A fitted model's guesses for materials that may not exist (not simulated directly).

When La<sub>0.39</sub>C<sub>0.49</sub>N<sub>0.12</sub> glass (mass density 2.448 g cm⁻³) is calculated with ML-r2SCAN+rVV10 (remark: a learned potential made the glass), the E-modulus is 95 GPa.
We ran ML-DFT (r2SCAN) on amorphous Si61Ta17P13Y9 (remark: a learned potential made the glass; the modulus is about 15% above a fully relaxed glass's) and found that its E-modulus is 120 GPa.
When amorphous Ta58Si22Lu20 oxide is calculated with ML-r2SCAN+rVV10 (remark: a learned potential made the glass), the E-modulus is 85 GPa.
When amorphous Zr75P13N12 is calculated with ML-DFT (r2SCAN) (remark: a learned potential made the glass; the modulus is about 15% above a fully relaxed glass's), the E-modulus is 117 GPa.
When amorphous Ta35Hf30Bi25Sn10 oxide is calculated with ML-r2SCAN+rVV10 (remark: a learned potential made the glass), the E-modulus is 94 GPa.
When Co<sub>0.37</sub>Fe<sub>0.33</sub>Y<sub>0.11</sub>B<sub>0.19</sub> glass is calculated with ML-DFT (r2SCAN) (remark: a learned potential made the glass; the modulus is about 15% above a fully relaxed glass's), the E-modulus is 134 GPa.
When Nb<sub>0.79</sub>Ag<sub>0.13</sub>Sb<sub>0.08</sub> glass is calculated with ML-r2SCAN+rVV10 (remark: a learned potential made the glass), the E-modulus is 104 GPa.
We ran ML-r2SCAN+rVV10 on Sc<sub>0.85</sub>Al<sub>0.15</sub>O<sub>1.5</sub> glass (remark: a learned potential made the glass) and found that its E-modulus is 140 GPa.
We ran ML-r2SCAN+rVV10 on aluminum tungsten magnesium oxynitride glass (W/(Al+W+Mg) = 0.34, Mg/(Al+W+Mg) = 0.21, N/(N+O) = 0.5) (remark: a learned potential made the glass) and found that its E-modulus is 141 GPa.
When In<sub>0.23</sub>Te<sub>0.47</sub>Se<sub>0.3</sub> glass is calculated with ML-r2SCAN+rVV10 (remark: a learned potential made the glass), the E-modulus is 24.0 GPa.
We ran ML-r2SCAN+rVV10 on Sn<sub>0.79</sub>Ga<sub>0.11</sub>Zn<sub>0.1</sub>O<sub>1.84</sub> glass (remark: a learned potential made the glass) and found that its E-modulus is 127 GPa.
We ran ML-r2SCAN+rVV10 on amorphous Fe73Al24Nb3 oxide (remark: a learned potential made the glass) and found that its E-modulus is 113 GPa.
When amorphous tungsten-germanium-silicon (29 at.% W, 28 at.% Ge and 43 at.% Si) is calculated with ML-r2SCAN+rVV10 (remark: a learned potential made the glass), the E-modulus is 138 GPa.
When amorphous Zn-La-O (cation ratio Zn:La = 65:35) is calculated with ML-r2SCAN+rVV10 (remark: a learned potential made the glass), the E-modulus is 79 GPa.
We ran ML-r2SCAN+rVV10 on Hf<sub>0.72</sub>Te<sub>0.28</sub>O<sub>2</sub> glass (remark: a learned potential made the glass) and found that its E-modulus is 103 GPa.
When Zn<sub>0.34</sub>Te<sub>0.59</sub>Se<sub>0.07</sub> glass is calculated with ML-r2SCAN+rVV10 (remark: a learned potential made the glass), the E-modulus is 27.6 GPa.
We ran ML-DFT (r2SCAN) on Zr<sub>0.67</sub>Ir<sub>0.11</sub>B<sub>0.22</sub> glass (remark: a learned potential made the glass; the modulus is about 15% above a fully relaxed glass's) and found that its E-modulus is 101 GPa.
When Li<sub>0.23</sub>C<sub>0.73</sub>N<sub>0.04</sub> glass (mass density 2.944 g cm⁻³) is calculated with ML-r2SCAN+rVV10 (remark: a learned potential made the glass), the E-modulus is 441 GPa.
When scandium hafnium oxynitride glass (Hf/(Sc+Hf) = 0.39, N/(N+O) = 0.1) is calculated with ML-r2SCAN+rVV10 (remark: a learned potential made the glass), the E-modulus is 145 GPa.
We ran ML-r2SCAN+rVV10 on amorphous Si58P26Al10B6 oxide (remark: a learned potential made the glass) and found that its E-modulus is 60 GPa.
When W<sub>0.19</sub>Si<sub>0.39</sub>Te<sub>0.42</sub> glass is calculated with ML-r2SCAN+rVV10 (remark: a learned potential made the glass), the E-modulus is 41.4 GPa.
When hafnium aluminum tantalum silicon oxynitride glass (Al/(Hf+Al+Ta+Si) = 0.24, Ta/(Hf+Al+Ta+Si) = 0.24, Si/(Hf+Al+Ta+Si) = 0.14, N/(N+O) = 0.05) is calculated with ML-r2SCAN+rVV10 (remark: a learned potential made the glass), the E-modulus is 124 GPa.
When As<sub>0.2</sub>Sb<sub>0.46</sub>Te<sub>0.34</sub> glass is calculated with ML-r2SCAN+rVV10 (remark: a learned potential made the glass), the E-modulus is 25.5 GPa.
We ran ML-r2SCAN+rVV10 on B<sub>0.61</sub>Sr<sub>0.39</sub>O<sub>1.305</sub> glass (remark: a learned potential made the glass) and found that its E-modulus is 51.8 GPa.